Values estimated by a neural network for real and hypothetical materials (not calculations):

Within ML-r2SCAN+U, Ba2Sr2BiNi8V7O32 (space group P1) is found to have a maximum on-site magnetic moment of 1.72 μB.